ML-LDA predicts that Re7Si3 (space group P6_3mc) has a cell volume per atom of 13 A^3/atom. ML-r²SCAN predicts that NbAlSi14C16 (space group P3m1) has a cell volume per atom of 10 A^3/atom.